Formula & Symmetry & Method & Volume-normalized absorption cross section of a small nanosphere in water (700–1350 nm) [μm²/μm³] \\
\hline
Gd2CoGa8 & P4/mmm & ML-r2SCAN & 3.83 \\
Zr2Cu4GaP & P-3m1, #164 & ML-r2SCAN & 5.46 \\
Ta2Pt2Sn & P4/mbm & ML-r2SCAN & 4.07 \\
Ca2RhGaN & P-42m, #111 & ML-r2SCAN & 7.64 \\
Nd3Sc6Ni3Sb2As6 & I-4m2, #119 & ML-r2SCAN & 5.40 \\
La3CuIr6Rh6 & P4/mmm, #123 & ML-r2SCAN & 3.33 \\
Ca2NiCuN & P4/mmm & ML-r2SCAN & 8.34 \\
RhVW2 & F-43m & ML-r2SCAN & 3.25 \\
Pt4Mg3Al2 & P-3m1, #164 & ML-r2SCAN & 4.39 \\
BaLa4MnSbS & Cm, #8 & ML-r2SCAN+rVV10 & 7.62 \\
YTmIr & Cc, #9 & ML-r2SCAN & 6.01 \\
Y2Al5 & C2/m & ML-r2SCAN & 4.42 \\
Sc3Co2Ti3 & Immm, #71 & ML-r2SCAN & 5.11 \\
PdMg2Ga6 & Immm, #71 & ML-r2SCAN & 4.24 \\
MgPd2Rh4Sn & R-3m, #166 & ML-r2SCAN & 3.68 \\
Hf4B2AsTe & P3m1, #156 & ML-r2SCAN & 6.46 \\
Ti8VSb2 & Pmm2, #25 & ML-r2SCAN+rVV10 & 4.44 \\
Mg6Mn2Be3Ir8Rh & P4/mbm, #127 & ML-r2SCAN & 4.97 \\
LaCo2Au10 & Fmmm & ML-r2SCAN & 4.28 \\
YCrH4 & C2/m & ML-r2SCAN & 4.28 \\
BaMg5Zn2 & Immm & ML-r2SCAN & 4.29 \\
Sr3Fe4Ir2As6 & P63/m, #176 & ML-r2SCAN & 5.98 \\
Ba3Al2H4Au2 & P-42m, #111 & ML-r2SCAN & 9.9 \\
Sr4NiAu & P4/mmm, #123 & ML-r2SCAN & 6.25 \\
Mg8NiCo2 & C2/m, #12 & ML-r2SCAN & 4.53 \\
LiMn4P12 & Im-3, #204 & ML-r2SCAN & 3.52 \\
LaSn2Sb2 & Cmcm & ML-r2SCAN+rVV10 & 3.38 \\
Ti2FeY & P4/mmm, #123 & ML-r2SCAN & 5.14 \\
TaNb6Pt & P4/mmm, #123 & ML-r2SCAN & 2.86 \\
Ca3BaSc4 & R-3m & ML-r2SCAN & 6.76 \\
YNi2Sn5 & R3m & ML-r2SCAN & 3.75 \\
LaY2Sn7Pd4W & Immm, #71 & ML-r2SCAN & 5.27 \\